Properties predicted by machine learning (not calculations):

compound, space group, system, theory, remark, E_vac − E_VBM [eV]
K2LiVO4, P21, "(11-3) surface, from the bulk band edges", ML-r2SCAN, -, 5.70
CaIn2SnP4 (101), I-42m, from the bulk band edges, ML-HSE06, -, 4.90
Pb2O(OH)I (40-1), C2/m, from the bulk band edges, ML-r2SCAN, -, 5.82
Dy9H11S8 (0001), R-3m, from the bulk band edges, ML-HSE06, 4f levels left out, 6.11